Estimates, from a fitted model

Each compound, then its ML-estimated Debye temperature [K]
ZrF0.3Co1.7 | 372
Re7Au3 | 342
YbPt5 | 258
Mg4Si6F7 | 529
HfCu2F | 292
HfCoGe | 351
LaTl0.98Zn0.02 | 146
ZrNi2Ge | 340
Mo5AsGa2 | 403
NiTeS | 260
SiAg8Se6 | 151
EuSi2Fe2 | 365
GdCu1.2Ni3.8 | 351
LaFePS | 343
BaMn2 | 184
ScV2 | 276